Estimated by a model fitted to DFT

[ML-HSE06 hybrid DFT] zinc-blende SiC, strontium on the carbon site complexed with phosphorus on the silicon site (SrC–PSi): binding energy (positive if they attract) (Fermi level at the valence band's top) = -0.02 eV